Estimates, from a fitted model

For each compound: ML-estimated highest phonon frequency [cm⁻¹]; ML-estimated coefficient of thermal conductivity [W/(m K)]; ML-estimated Debye temperature [K]; ML-estimated Young's modulus [GPa]
TaSnAs: 254 9.0 300 174
Mg2As1.55Sb0.45O7: 1017 3.57 500 132
LiGdS2: 321 2.15 300 73
MgMn (Pm-3m): 283 19.4 360 84
Sr7Zn3P2O6F18: 877 1.14 360 79
HfO4Ti0.1Zr0.9: 776 3.55 510 244
V3Fe4CoO14: 896 3.62 500 138
Rb2S3Te: 385 0.70 150 19.9